Within ML-r2SCAN meta-GGA, SrMg11ZnPt4 (I4/mmm) is found to have a resistivity ρ at 300 K of 15.7 μΩ-cm.

Bi(0001) on OsO2(110) (rutile structure) was studied in ML-r²SCAN+rVV10 (remark: this method failed a lab check), where its reversible work per unit area to separate the interface into two free surfaces equals 1.20 J m-2.

Al(001) on an Al-terminated 211 MAX-type Nb2AlC(0001) substrate was studied in ML-r²SCAN+rVV10 (remark: this method failed a lab check), where its reversible work per unit area to separate the interface into two free surfaces equals 2.54 J m-2.

Sc3GaN2 (F-43m) was studied in ML-r2SCAN meta-GGA, where its estimated band gap Eg equals 0.00 eV.